Output of a DFT surrogate for possibly hypothetical materials (not first-principles results)

[ML-DFT-r2SCAN] copper diphosphide (CuP2) in P21/c, No. 14, (0 0 1) facet, from the bulk band edges: VBM depth below vacuum = 4.99 eV
[ML-DFT-HSE06] Sr4NiO5 in C2/m, (201) surface, from the bulk band edges: VBM depth below vacuum = 4.21 eV
[ML-DFT-HSE06] Ca2MnSnTe4 in P-3, (01-11) surface, from the bulk band edges: VBM depth below vacuum = 4.64 eV
[ML-DFT-r2SCAN] MgGe3O6(0001) slab in P312, No. 149, from the bulk band edges: VBM depth below vacuum = 6.26 eV
[ML-DFT-r2SCAN] titanium(IV) sulfide (TiS2) in P21/c, No. 14, (1 0 -1) facet, from the bulk band edges: VBM depth below vacuum = 6.17 eV
[ML-DFT-r2SCAN] Ba3AgF7(1 0 0) slab in Cmcm, No. 63, from the bulk band edges: VBM depth below vacuum = 4.49 eV
[ML-DFT-HSE06] BaPt4Sb6(0 0 1) slab in C2/c, No. 15, from the bulk band edges: VBM depth below vacuum = 4.12 eV
[ML-DFT-HSE06] H22C29 in P-1, (010) surface, from the bulk band edges: VBM depth below vacuum = 4.85 eV
[ML-DFT-HSE06] LiMgNbO4(1 1 0) slab in P4322, No. 95, from the bulk band edges: VBM depth below vacuum = 7.70 eV
[ML-DFT-HSE06] Be18Al3CrO24(11-22) slab in P-31m, No. 162, from the bulk band edges: VBM depth below vacuum = 7.24 eV
[ML-DFT-HSE06] Cu2CdSiS4(1 0 0) slab in C2, No. 5, from the bulk band edges: VBM depth below vacuum = 5.66 eV
[ML-DFT-HSE06] In2GeSe2(1 0 0) slab in Pnma, No. 62, from the bulk band edges: VBM depth below vacuum = 5.10 eV